## orthorhombic Ru₄LuSi₂ in Pnnm
ML-r2SCAN meta-GGA results
predicted bandgap: 0.00 eV

## Sr2H3F in P-3m1
ML-r2SCAN meta-GGA results
mh*: 0.45 m_0

## Ni(111) coating on B-terminated W₂B(001) (CuAl2 structure)
ML-r2SCAN+rVV10 results
remark: this method failed a lab check
W_sep: 4.68 J/m2

## Ni₃Sn₄/H-terminated diamond(110) Schottky junction
ML-r2SCAN with HSE06 band edges results
remark: this method failed a lab check
electron injection barrier: 4.91 eV

## Ru(0001) coating on GaN(101̄0) (wurtzite structure)
ML-r2SCAN+rVV10 results
remark: this method failed a lab check
W_sep: 2.53 J/m2

## Ba3Sr2Ag in Immm, (130) surface
ML-r2SCAN meta-GGA results
work function Φ: 2.41 eV

## tetragonal Zn₂Pu₆SrO₁₈ in I4̄
ML-r2SCAN, quasi-harmonic to first order results
αV/3 at room temperature (r2SCAN): 8.2 10⁻⁶/K

## 1L-PbI₂ supported on Ti₃C₂Cl₂
ML-r2SCAN+rVV10 with HSE06 band edges results
remark: this method failed a lab check
electron injection barrier: 0.38 eV